Learned estimates of DFT results for known or invented materials.

| crystal | functional | remark | barrier height for holes going from the film to the substrate [eV] |
|---|---|---|---|
| R-3m SrCN2(01-12) on R-3c Al2O3(01-12), fit 2 | ML-r2SCAN+rVV10 with HSE06 band edges | - | 1.45 |
| tetragonal BaTe3(001)/tetragonal PrSF(001) | ML-r2SCAN+rVV10 with HSE06 band edges | 4f levels left out | 0.70 |
| R-3m ScAlCO(01-12) on P-31m PbSb2O6(10-12) | ML-r2SCAN+rVV10 with HSE06 band edges | - | 2.68 |
| monoclinic HfS3(001)/cubic GaAs(100), fit 2 | ML-r2SCAN+rVV10 with HSE06 band edges | - | -1.70 |
| orthorhombic BaCl2(100)/half-Heusler YPtSb(100), fit 2 | ML-r2SCAN+rVV10 with HSE06 band edges | - | -4.77 |
| cubic SrCl2(111)/trigonal SiO2(10-11), fit 2 | ML-r2SCAN+rVV10 with HSE06 band edges | - | 1.23 |
| I4/mmm Ba3In2O6(001) on F-43m LiZnN(110) | ML-r2SCAN+rVV10 with HSE06 band edges | - | -1.74 |
| Fm-3m Na2O(111) on I-42d CuInS2(101) | ML-r2SCAN+rVV10 with HSE06 band edges | - | -0.14 |